Approximate values: calculated results with some random noise added.

Turning to Zr at the Al position adjacent to Si at the Al position in α-Al$_{2}$O$_{3}$ (remark: some electrons of Si_Al–Zr_Al(-3) may be the host's own; some electrons of Si_Al(-2) may be the host's own), the approximate PBE0 binding energy (positive if they attract) (Si_Al(-2) + Zr_Al(-1) → Si_Al–Zr_Al(-3)) amounts to about 2.0 eV.
For Hf on Al's site next to Hf on Al's site in α-Al2O3 (R-3c), approximate PBE0 gives the binding energy (positive if they attract) (Hf_Al(0) + Hf_Al(+1) → Hf_Al–Hf_Al(+1)) as about 1.33 eV.
Applied to Li at the Ga position adjacent to C at the Ga position in GaN, approximate r²SCAN gives the binding energy (positive if they attract) (C_Ga(+1) + Li_Ga(-2) → C_Ga–Li_Ga(-1)) as 1.32 eV.
Using approximate HSE, we find that the binding energy (positive if they attract) (Fermi level at the conduction band's bottom) for a substitutional N atom adjacent to a substitutional N atom in Ge is 1.44 eV.
In the case of P at the Ge position adjacent to B at the Si position in zinc-blende SiGe (compositionally ordered alloy) (remark: B_Si–P_Ge(0) can rearrange into a lower defect; B_Si(-1) can rearrange into a lower defect), the binding energy (positive if they attract) (B_Si(-1) + P_Ge(+1) → B_Si–P_Ge(0)) from approximate HSE is 0.72 eV.
Density functional theory with approximate r²SCAN puts the binding energy (positive if they attract) (v_Cd(-2) + H_i(+1) → v_Cd–H_i(-1)) for interstitial H adjacent to a Cd vacancy defect in CdTe at 1.42 eV.
Approximate HSE | a Ca vacancy defect adjacent to Na at the Ca position in cubic CaF$_{2}$ (remark: the host may rearrange around Na_Ca–v_Ca(0); the host may rearrange around v_Ca(0)) | binding energy (positive if they attract) (Na_Ca(0) + v_Ca(0) → Na_Ca–v_Ca(0)) | about 1.1 eV
The binding energy (positive if they attract) (Fermi level at the conduction band's bottom) for a substitutional O atom adjacent to a substitutional B atom in C (Fd-3m), according to approximate HSE, is 0.44 eV.
For Ti at the Si position adjacent to Mg at the Si position in 4H-SiC, the binding energy (positive if they attract) (Mg_Si(-2) + Ti_Si(0) → Mg_Si–Ti_Si(-2)) at the approximate r²SCAN level of theory is -0.2 eV.
Estimated binding energy (positive if they attract) (Fermi level at the valence band's top) for Mg at the Si position adjacent to Mg at the Si position in quartz (SiO$_{2}$) (P3$_{2}$21) (remark: Mg_Si–Mg_Si can rearrange into a lower defect; the host may rearrange around Mg_Si(+1); a lower state of Mg_Si(+1) may be missing) (approximate HSE): about 2.3 eV.
The binding energy (positive if they attract) (In_Ga(0) + O_As(+1) → In_Ga–O_As(+1)) obtained with approximate HSE for O at the As position adjacent to In at the Ga position in GaAs is about 0.29 eV.
Going by approximate r²SCAN, the binding energy (positive if they attract) (O_F(+1) + v_F(+1) → O_F–v_F(+2)) for a F vacancy defect adjacent to O at the F position in fluorite CaF$_{2}$ (remark: the host may rearrange around O_F–v_F(+2); the host may rearrange around O_F(+1)) should be -0.2 eV.
